Estimates from a network trained on simulations for materials that may not exist (not simulated directly)

rhombohedral Ge<sub>2</sub>Rh<sub>3</sub>Sb<sub>3</sub> [R3m] / ML-DFT-HSE06 / predicted band gap E<sub>g</sub>: 0.00 eV
monoclinic NiRuTa [C2/c] / ML-DFT-HSE06 / predicted band gap E<sub>g</sub>: 0.00 eV
cubic HgLi<sub>2</sub>O<sub>4</sub>Pb [P23] / ML-DFT-HSE06 / predicted band gap E<sub>g</sub>: 1.59 eV
triclinic GdMo<sub>2</sub>O<sub>9</sub>Sb [P-1] / ML-HSE06 with spin-orbit coupling / predicted band gap E<sub>g</sub>: 4.03 eV
tetragonal MoNb<sub>5</sub>Ru<sub>10</sub>Sc<sub>3</sub>V [P4/mmm] / ML-DFT-HSE06 / predicted band gap E<sub>g</sub>: 0.00 eV
Ba2Mg3ZnSi3S12 [P21/c] / ML-DFT-HSE06 / predicted band gap E<sub>g</sub>: 4.09 eV
KLa(NH2)4 [C2/c] / ML-DFT-HSE06 / predicted band gap E<sub>g</sub>: 3.99 eV
tetragonal CuF<sub>2</sub>O<sub>2</sub>Sr<sub>2</sub> [I4/mmm] / ML-DFT-HSE06 / predicted band gap E<sub>g</sub>: 2.59 eV
monoclinic BrCaCl<sub>4</sub>LiPb [Cm] / ML-DD-RSH-CAM with spin-orbit coupling / predicted band gap E<sub>g</sub>: 5.30 eV
hexagonal Cd<sub>4</sub>S<sub>5</sub>Zn [P6<sub>3</sub>mc] / ML-HSE06+D3 / predicted band gap E<sub>g</sub>: 2.35 eV
AgInHfS4 [Imma] / ML-DFT-HSE06 / predicted band gap E<sub>g</sub>: 1.54 eV
monoclinic Ba<sub>3</sub>La<sub>2</sub>O<sub>6</sub> [C2/m] / ML-DFT-HSE06 / predicted band gap E<sub>g</sub>: 4.00 eV
RbLu(TeO3)2 [P63mc] / ML-DFT-HSE06 / predicted band gap E<sub>g</sub>: 4.77 eV
orthorhombic Al<sub>3</sub>Mo<sub>9</sub>N<sub>5</sub>P<sub>10</sub> [Cmcm] / ML-DFT-HSE06 / predicted band gap E<sub>g</sub>: 0.00 eV
PbAl2Cl8 [C2/c] / ML-DFT-HSE06 / predicted band gap E<sub>g</sub>: 5.46 eV
Cs3Ag2Cl7 [I4/mmm] / ML-DFT-HSE06 / predicted band gap E<sub>g</sub>: 0.00 eV